Surrogate-model predictions for known or invented materials.

According to ML-r²SCAN, Ni2ZnCeS4 [I-42m] (remark: without LO-TO splitting) has a highest-frequency Γ mode without LO–TO splitting of 342 cm-1.

According to ML-r²SCAN, a-HfO2 covered by largely disordered ReMo (remark: a learned potential made the glass) has an unrelaxed interfacial separation energy per unit area of 2.94 J/m^2.

According to ML-r2SCAN+rVV10, Pd3S8 [I4/mmm] has a shear modulus of 21.4 GPa.

At the ML-r²SCAN level, the (100) surface of LiVO2 [C2/m] shows a surface energy σ of 0.97 J/m^2.

At the ML-HSE06 with spin–orbit coupling level, the In0.625Al0.375As0.5625P0.4375/Ga0.5625In0.4375As heterojunction on a (001) In0.625Ga0.375As0.5Sb0.5 substrate (remark: this method failed a lab check) shows a valence band offset (In0.625Al0.375As0.5625P0.4375 relative to In0.4375Ga0.5625As) of -0.33 eV.

According to ML-r2SCAN+rVV10 with HSE06 band edges, NiAl (110)/GeO2 (100) (rutile structure) has a Schottky barrier height for electrons of 0.01 eV.

According to ML-r²SCAN, CsRuIrAs2 [I-4m2] has a shear modulus of 33.9 GPa.

At the ML-r2SCAN+rVV10 with HSE06 band edges level, a chalcopyrite-type ZnSnSb2 (110)/cubic BeS (111)B junction shows a valence band offset (ZnSnSb2 relative to BeS) of 1.89 eV.

According to ML-r²SCAN, ScMoSbO6 [P-1] (remark: without LO-TO splitting) has a highest-frequency Γ mode without LO–TO splitting of 841 cm-1.

According to ML-r2SCAN+rVV10 with HSE06 band edges, a cubic GaP (110)/tetragonal Ba3SiO5 (110) junction has a valence band offset (GaP relative to Ba3SiO5) of 1.51 eV.

At the ML-r²SCAN level, NiPdRh4NO [Pmmn] shows a plasma energy ħω_p of 3.44 eV.

According to ML-r²SCAN, Zr in Ag at 600 K has a Gibbs free energy of grain boundary segregation of -0.14 eV.

At the ML-r2SCAN+rVV10 with HSE06 band edges level, the Au (110)–1L-SnSe interface (remark: this method failed a lab check) shows a Schottky barrier height for electrons of 0.79 eV.

At the ML-DD-r2SCANH with spin-orbit coupling level, ZnInGaSeS3 [P1] shows a predicted Eg of 3.26 eV.

At the ML-r²SCAN level, a-ZrO2 covered by Rh3Bi (remark: a learned potential made the glass; this method failed a lab check) shows an effective work function of the metal on the dielectric of 4.51 eV.

At the ML-r2SCAN+rVV10 level, H20C25SIBrN4 [Cc] shows a hole effective mass of 11.2 m_0.

At the ML-r2SCAN+rVV10 on a learned potential's paths level, vacancy-mediated N self-diffusion in C2H13B11KNO [C2/m] (ion charge: 1, path: the easiest) shows an Em of 1.67 eV.

According to ML-r2SCAN+rVV10 with HSE06 band edges, Tl(0001) on Ta3N5(011) (pseudobrookite structure) has a Schottky barrier height for electrons of 0.00 eV.

According to ML-r²SCAN, HfZn2Sb2SO4 [P3m1] (remark: without LO-TO splitting) has a highest-frequency Γ mode without LO–TO splitting of 670 cm-1.

At the ML-r2SCAN+rVV10 level, AgBiSnS3 [P3m1] shows a shear modulus of 17.2 GPa.

At the ML-r²SCAN level, a (1 0 0)-oriented Lu2PtGe surface [P21/m] shows an E_vac − EF of 3.26 eV.

At the ML-r²SCAN level, Sr5PbSe2O4 [C2/m] (remark: without LO-TO splitting) shows a highest-frequency Γ mode without LO–TO splitting of 441 cm-1.

At the ML-r2SCAN+rVV10 level, Y0.56Zr0.16Sb0.14As0.14 glass (remark: a learned potential made the glass) shows a modulus of elasticity in tension of 65 GPa.

At the ML-r2SCAN with HSE06 band edges level, C on O's site in CaSeO4 [I41/a] (remark: further charges may be stable) shows a (0/−1) acceptor level above the valence band of 4.12 eV.

According to ML-r2SCAN+rVV10, NaMgSiO3(OH) [P21] has a predicted Eg of 4.93 eV.

At the ML-r2SCAN with HSE06's shift level, amorphous Ti0.73Si0.18Ta0.09O2.04 (remark: a learned potential made the glass; this method failed a lab check) shows a predicted Tauc band gap of 4.17 eV.

At the ML-r²SCAN level, a (1 0 0)-oriented C6H4N4S surface [Pbcn] shows an IP of 5.51 eV.

At the ML-r2SCAN+rVV10 level, Y2SnTe4 [P-42m] shows a predicted Eg of 0.00 eV.

According to ML-r²SCAN, Be7ZnSn8As16 [I-4] (at 300 kelvin) has a lattice thermal conductivity without isotope scattering of 19.4 W m⁻¹ K⁻¹.

At the ML model of the study of a defect (r2SCAN+rVV10, against HSE06's band edges) level, F on the O site (F_O) in Mg2BeSeO2 [Cmc21] (remark: further charges may be stable) shows a defect formation enthalpy at mid-gap EF under the growth conditions most favourable to the defect of 0.21 eV.

According to ML-r²SCAN, a dilute Co solute in Cu [Fm-3m] has a heat of solution with respect to the pure elemental solute of 0.53 eV.

According to ML-r²SCAN, Cs2ZrBi2 [Ibam] has an αV/3 at 300 K of 22.5 ppm/K.